Formula  Space group  Theory  Mean linear thermal expansion at 300 K [ppm/K]
Cr4Fe3Ge9Ir2  Pm-3m, cubic  ML-r2SCAN  14.8